Estimates, from a fitted model

# ML-estimated direct gap [electronvolts]; ML-estimated thermal conductivity [W/(m K)]; ML-estimated shear modulus [gigapascals]
BiLaO3, 3.42 1.42 34.3
Cs2AgBiBr4.35I1.65, 2.39 0.298 8.5
SnIBr, 2.55 0.65 8.7
Cs2AgBiBr3.01I2.99, 2.21 0.298 8.3
SbAs2Hg3SCl10, 3.45 0.351 7.2
MoPd0.005Se1.995, 1.46 28.7 33.3
Si3NiP3, 1.30 7.8 66
CaBa3Ti4O12, 3.65 2.75 78
orthorhombic CsCl3 (Pnma, orthorhombic), 4.36 0.54 4.16
tetragonal ordered Si0.5Ge0.5Te2 (I-4, tetragonal), 0.93 1.48 12.5
In2Cr3Rb8SeO15, 3.54 1.26 26.1
Sr3Ga2MoN6, 2.81 3.29 51
H5C8BrN3F3, 4.21 1.91 5.1
NbBiCa2O6, 3.69 1.34 55
As3AuSi3, 1.15 3.34 30.3
Ga4GeC4, 2.23 7.9 86
Hf0.76Ti0.24Se2, 0.89 2.91 23.1
MoRe0.02S1.98, 1.76 76 39.6
Mo10Cs6S33, 1.93 1.71 7.6
Pb3Se2Cl2, 1.91 0.55 16.1
ordered AgAlSe0.5S1.5, 3.10 0.63 19.9
SrGeN2, 4.02 6.8 50.0
In10Ni3Se18, 1.22 1.64 16.9
Ni0.94Cr0.06WO4, 2.85 4.15 72